1. hexagonal Zn2TiON2 (#186): ML-r2SCAN meta-GGA (remark: without LO-TO splitting) highest zone-center phonon 784 cm⁻¹
2. monoclinic Zn2InGaSe2S2 (#5): ML-r2SCAN meta-GGA (remark: without LO-TO splitting) highest zone-center phonon 320 cm⁻¹